Output of a DFT surrogate for known or invented materials.

ML-r2SCAN with HSE06 band edges run on Pd2Ga contact to N-terminated diamond(100) (remark: this method failed a lab check) finished: φ_Bn = 3.29 eV
ML-r2SCAN with HSE06 band edges run on Ti2N contact to GaN(000-1) (remark: this method failed a lab check) finished: φ_Bn = 0.76 eV